ML estimates for known or invented materials

ML-r²SCAN run on crystalline NbTiC2 on amorphous HfO2 with 2 O/nm² between them (remark: a learned potential made the glass; this method failed a lab check) finished: gate electrode EWF = 5.40 eV
ML-r²SCAN run on a-HfSiO4 covered by Sb3Co (remark: a learned potential made the glass; this method failed a lab check) finished: gate electrode EWF = 4.78 eV
ML-r²SCAN run on a-ZrO2 covered by largely disordered TiZn (remark: a learned potential made the glass; this method failed a lab check) finished: gate electrode EWF = 3.73 eV
ML-r²SCAN run on a-SiO2 covered by MoAg (remark: a learned potential made the glass; this method failed a lab check) finished: gate electrode EWF = 3.89 eV
ML-r²SCAN run on crystalline Mo3WN4 on amorphous ZrO2 (remark: a learned potential made the glass; this method failed a lab check) finished: gate electrode EWF = 3.99 eV
ML-r²SCAN run on a-SiO2 covered by Ir3Sr (remark: a learned potential made the glass; this method failed a lab check) finished: gate electrode EWF = 3.13 eV
ML-r²SCAN run on a-Al2O3 covered by crystalline Ti3MoC4 (remark: a learned potential made the glass; this method failed a lab check) finished: gate electrode EWF = 4.16 eV
ML-r²SCAN run on a-HfSiO4 covered by Pt3Tl (remark: a learned potential made the glass; this method failed a lab check) finished: gate electrode EWF = 4.81 eV
ML-r²SCAN run on a-HfO2 covered by TaSn (remark: a learned potential made the glass; this method failed a lab check) finished: gate electrode EWF = 4.36 eV
ML-r²SCAN run on W3Ca on amorphous Al2O3 (remark: a learned potential made the glass; this method failed a lab check) finished: gate electrode EWF = 3.29 eV
ML-r²SCAN run on a-ZrO2 covered by largely disordered Cr3Cd (remark: a learned potential made the glass; this method failed a lab check) finished: gate electrode EWF = 3.87 eV
ML-r²SCAN run on a-SiO2 covered by AlIr (remark: a learned potential made the glass; this method failed a lab check) finished: gate electrode EWF = 4.14 eV
ML-r²SCAN run on a-Al2O3 covered by Ni3Zr, interfacial oxygen 4.5 nm⁻² (remark: a learned potential made the glass; this method failed a lab check) finished: gate electrode EWF = 4.41 eV
ML-r²SCAN run on Ti3Al on amorphous HfSiO4 (remark: a learned potential made the glass; this method failed a lab check) finished: gate electrode EWF = 3.94 eV
ML-r²SCAN run on a-ZrO2 covered by GaW (remark: a learned potential made the glass; this method failed a lab check) finished: gate electrode EWF = 4.02 eV
ML-r²SCAN run on a-Al2O3 covered by CrRh, interfacial oxygen 7 nm⁻² (remark: a learned potential made the glass; this method failed a lab check) finished: gate electrode EWF = 5.71 eV